Estimated by a model fitted to DFT

ML-r²SCAN+rVV10 gives a KPrS2 (0001) (R-3m)/calcium chromate (100) (I41/amd) junction a work of separation W_sep of 0.5 J/m2.
ML-r²SCAN+rVV10 predicts that a Nb5B6 (010) (Cmmm)/CdZnTe2 (100) (P-4m2) [zincblende (110)] junction (remark: this method failed a lab check: work of separation) has a work of separation W_sep of 2.1 J/m2.
ML-r²SCAN+rVV10 gives a HoRh (110) (Pm-3m)/potassium auride oxide (110) (Pm-3m) junction (remark: this method failed a lab check: work of separation) a work of separation W_sep of 0.9 J/m2.
ML-r²SCAN+rVV10 gives a Nb2Se3 (10-1) (P21/m)/magnesium phosphide (110) (Ia-3) junction (remark: this method failed a lab check: work of separation) a work of separation W_sep of 0.5 J/m2.
ML-r²SCAN+rVV10 predicts that a molybdenum disulfide (0001) (R3m)/barium titanate (11-20) (R3m) junction has a work of separation W_sep of 0.4 J/m2.
ML-r²SCAN+rVV10 gives Cmce CoGe2(111) on C2/m Gd3BiO3(100) (remark: this method failed a lab check: work of separation) a work of separation W_sep of 1.2 J/m2.
ML-r²SCAN+rVV10 predicts that an aluminum (110) (Fm-3m)/Ti3B4 (001) (Immm) junction has a work of separation W_sep of 3 J/m2.
ML-r²SCAN+rVV10 predicts that a SrHg (100) (Pm-3m)/Nb2Se (001) (C2/m) junction has a work of separation W_sep of 1.3 J/m2.
ML-r²SCAN+rVV10 predicts that a copper germanium telluride (121) (Imm2)/CaGa4O7 (100) (C2/c) junction (remark: this method failed a lab check: work of separation) has a work of separation W_sep of 1 J/m2.
ML-r²SCAN+rVV10 predicts that a scandium monosilicide (001) (Cmcm)/Cr5B3 (112) (I4/mcm) junction has a work of separation W_sep of 3.3 J/m2.
ML-r²SCAN+rVV10 gives a MgAu (110) (Pm-3m)/Ba2ZrO4 (001) (I4/mmm) junction (remark: this method failed a lab check: work of separation) a work of separation W_sep of 0.8 J/m2.
ML-r²SCAN+rVV10 predicts that Fm-3m CoSi2(110) on P-4m2 Si3Ge(110) [diamond structure (100)] (remark: this method failed a lab check: work of separation) has a work of separation W_sep of 2.7 J/m2.
ML-r²SCAN+rVV10 gives Fe(110) on TaB(111) (CrB structure) (remark: this method has passed no lab check, and failed one on pairs that react) a work of separation W_sep of 4.7 J/m2.
ML-r²SCAN+rVV10 predicts that R-3m Bi(0001) on Fm-3m ZrN(100) has a work of separation W_sep of 0.9 J/m2.
ML-r²SCAN+rVV10 predicts that P6/mmm YbSi2(11-21) on I-42d CuBS2(110) (remark: this method failed a lab check: work of separation) has a work of separation W_sep of 1.3 J/m2.
ML-r²SCAN+rVV10 predicts that a PtAl (100) (P213)/molybdenum disilicide (001) (I4/mmm) junction has a work of separation W_sep of 2.7 J/m2.
ML-r²SCAN+rVV10 predicts that Pm-3m LaCd(111) on Im-3m Ta(110) has a work of separation W_sep of 2.5 J/m2.
ML-r²SCAN+rVV10 gives a VTc (110) (Pm-3m)/SrN6 (011) (Fddd) junction (remark: this method failed a lab check: work of separation) a work of separation W_sep of 2.2 J/m2.
ML-r²SCAN+rVV10 predicts that a titanium aluminide (001) (P4/mmm)/potassium hexafluorosilicate (111) (Fm-3m) junction (remark: this method failed a lab check: work of separation) has a work of separation W_sep of 0.1 J/m2.
ML-r²SCAN+rVV10 predicts that a Sr4As2O (001) (I4/mmm)/samarium oxysulfide (0001) (P-3m1) junction has a work of separation W_sep of 0.6 J/m2.
ML-r²SCAN+rVV10 predicts that Pm-3m Ba3SnO(111) on Fm-3m Ir(111) has a work of separation W_sep of 2.8 J/m2.
ML-r²SCAN+rVV10 gives a Bi2TeO6 (010) (Cmce)/BiGaO3 (001) (Pcca) junction a work of separation W_sep of 1.7 J/m2.
ML-r²SCAN+rVV10 gives Im-3m Cr(100) on Ia-3 AgSbF6(100) (remark: this method failed a lab check: work of separation) a work of separation W_sep of 3.2 J/m2.
ML-r²SCAN+rVV10 predicts that a molybdenum monocarbide (10-10) (P-6m2)/ScPt3 (110) (Pm-3m) junction has a work of separation W_sep of 4.5 J/m2.